Neural-network predictions for real and hypothetical materials (not calculations):

Crystal; Functional; Remark; Young's modulus (Y) [GPa]
a-Si–Nb–O (17.1 at.% Si, 14 at.% Nb and 69 at.% O); ML-r2SCAN+rVV10; a learned potential made the glass; 58
a-GeAsPSe (atomic ratio Ge:As:P:Se = 32:37:4:27); ML-r2SCAN+rVV10; a learned potential made the glass; 33.4
a-Hf–Sc–Zr–O–N (21.2 at.% Hf, 9.3 at.% Sc, 6.7 at.% Zr, 49 at.% O and 13.8 at.% N); ML-r2SCAN+rVV10; a learned potential made the glass; 152
amorphous Se75Si18Ga7 oxide; ML-r2SCAN+rVV10; a learned potential made the glass; 40.9